The numbers that follow are not calculations or measurements: all are machine-learned estimates of what the specified method would give. Some random noise has been added.

The ML-estimated r²SCAN relaxed adhesion energy (work per area to split the interface, minimized over which surface keeps the impurity) for Au(001) in contact with RuSi(110) across an interface containing 11.1 atoms of carbon per square nanometre (remark: not checked against measurements) is 1.03 J/m2.
The table lists the ML-estimated HSE binding energy E_b for neutral pair from neutral constituents (energy released on pairing) for a vanadium substitutional next to a Zr interstitial defect in diamond cubic Si as about 2.40 eV.
The ML-estimated r²SCAN functional places the interfacial dopant segregation energy for tellurium on the Ge sublattice at the junction of ZrSi2 (C49) and Ge(111) (remark: an idealized interface) at -2.2 eV.
Going by ML-estimated r²SCAN, the minimum segregation energy (interface minus semiconductor interior, at the most favourable site) for one iron atom in an interstitial position placed at the HfGe2-on-Si(001) interface (remark: an idealized interface) should be -1.98 eV.
The minimum segregation energy (interface minus semiconductor interior, at the most favourable site) that ML-estimated r²SCAN assigns to carbon at an interstitial site at the interface of Ge(001) with an overlayer of SrSi (remark: an idealized interface) is -2.3 eV.
If ML-estimated r²SCAN is used for a single silicon atom replacing Ge at an interface site in the FeGe/Ge(001) stack (remark: an idealized interface), the resulting interfacial segregation energy (energy at the preferred interface site, taking the semiconductor interior as zero) is about -0.4 eV.
